## ScNi2Sn (Fm-3m)
ML-r²SCAN results
mean sound speed: 3.0 km/s